Approximate values from a learned model for real and hypothetical materials

When the (10-1) surface of GeCo7N16 in No. 10 is calculated with ML-DFT-r2SCAN, the E_surf is 0.85 J/m^2.
We ran ML-r²SCAN+rVV10 on Ca3MgGe6BiSe11 in No. 146 and found that its compression modulus is 44.8 GPa.
When Cd4H6Mn2O6 in P21/c is calculated with ML-r²SCAN+U+rVV10 (remark: without LO-TO splitting), the highest phonon wavenumber at q = 0 (without LO–TO splitting) is 3258 cm-1.
When the interface between AgMg(110) and corundum-structured Al2O3(01−12) is calculated with ML-r²SCAN+rVV10 (remark: this method failed a lab check), the separation work is 1.25 J/m^2.
When the (001) surface of SrCu2SiSe4 in C2 is calculated with ML-DFT-r2SCAN, the E_surf is 0.31 J/m^2.
We ran ML-r²SCAN+rVV10 on Ca2V2O7(100) [P-1]/Ba5Sb4(201) [Cmce] (remark: this method failed a lab check) and found that its ideal work of separation (W_sep) is 0.94 J/m^2.
When the interface between Cd(0001) and NaF(001) is calculated with ML-r²SCAN+rVV10 with HSE06 band edges, the Ec − EF at the interface is 3.68 eV.
We ran ML-r²SCAN with HSE06 band edges on the TiPdGe/GaSb(110) metal-semiconductor junction (remark: this method failed a lab check) and found that its Ec − EF at the interface is 0.30 eV.
When the (P_Ca + Ca_P) defect complex in Ca3Ag3P in No. 63 (charge: 0) is calculated with ML-DFT-r2SCAN, the defect formation energy E_form of a closely spaced antisite pair is 3.42 eV.
We ran ML-r²SCAN+rVV10 with HSE06 band edges on C incorporated on the Bi sublattice in AgBi2Se3Cl in No. 11 (remark: further charges may be stable) and found that its charge-state transition level (−1/0) referenced to the VBM is 0.10 eV.
When Ba4SiSeS in No. 24 is calculated with ML-r²SCAN+rVV10, the compression modulus is 31.6 GPa.
We ran ML-DFT-r2SCAN on a dilute La solute in Pt in Fm-3m and found that its impurity solution energy relative to its pure element is -2.50 eV.